Machine-learning estimates, not calculations

{"formula": "cubic cadmium oxide (100)/orthorhombic copper selenophosphate (110)", "xc": "ML-predicted r²SCAN+rVV10", "ideal work of separation [J/m2]": 0.49}
{"formula": "orthorhombic YGe(111)/orthorhombic platinum silicide (011)", "xc": "ML-predicted r²SCAN+rVV10", "ideal work of separation [J/m2]": 2.06}
{"formula": "rhombohedral nickel carbide (10-14)/cubic gold(110)", "xc": "ML-predicted r²SCAN+rVV10", "ideal work of separation [J/m2]": 3.29}
{"formula": "P4/mmm TaRu(101) on Fm-3m Rh2P(100)", "xc": "ML-predicted r²SCAN+rVV10", "ideal work of separation [J/m2]": 5.25}
{"formula": "orthorhombic calcium orthostannate (010)/tetragonal krypton difluoride (112)", "xc": "ML-predicted r²SCAN+rVV10", "ideal work of separation [J/m2]": 1.78}
{"formula": "orthorhombic FeAl₃Si₂(001)/cubic sodium bromide (100)", "xc": "ML-predicted r²SCAN+rVV10", "remark": "this method failed a lab check: work of separation", "ideal work of separation [J/m2]": 0.41}
{"formula": "tetragonal tin(100)/trigonal discandium carbide (10-10)", "xc": "ML-predicted r²SCAN+rVV10", "ideal work of separation [J/m2]": 2.02}
{"formula": "cubic barium zirconate (110)/orthorhombic tin monosulfide (100)", "xc": "ML-predicted r²SCAN+rVV10", "ideal work of separation [J/m2]": 0.48}
{"formula": "cubic ThGe(100)/cubic lanthanum monoselenide (100)", "xc": "ML-predicted r²SCAN+rVV10", "ideal work of separation [J/m2]": 1.93}
{"formula": "Sr(111) on NbN(110) (rock salt structure)", "xc": "ML-predicted r²SCAN+rVV10", "remark": "this method has passed no lab check, and failed one on pairs that react", "ideal work of separation [J/m2]": 2.41}
{"formula": "Im-3m Li(110) on Pnma BaI2(001)", "xc": "ML-predicted r²SCAN+rVV10", "remark": "this method failed a lab check: work of separation", "ideal work of separation [J/m2]": 0.46}
{"formula": "hexagonal hafnium(10-10)/monoclinic magnesium metavanadate (10-1)", "xc": "ML-predicted r²SCAN+rVV10", "remark": "this method failed a lab check: work of separation", "ideal work of separation [J/m2]": 4.21}